* rhombohedral Ti6CCu (R-3m): ML-DFT (r2SCAN) absorptive part ε2 of the complex permittivity for 633 nm light 21.2
* Sr2Nb3Ca2 (C2/m): ML-DFT (r2SCAN) absorptive part ε2 of the complex permittivity for 633 nm light 14.4
* monoclinic MgZrPt11 intermetallic (C2/m): ML-DFT (r2SCAN) absorptive part ε2 of the complex permittivity for 633 nm light 27.7
* trigonal Y2AlGeIr2Rh2 (P3m1): ML-DFT (r2SCAN) absorptive part ε2 of the complex permittivity for 633 nm light 18.9